Machine-learning estimates, not calculations

formula & case & functional & E_b (n-type limit, E_F = E_c, positive means attraction) [eV] \\
\hline
elemental silicon-I & Co–Bi complex (Co_i–Bi_Si) & ML-predicted HSE06 hybrid DFT & 0.24 \\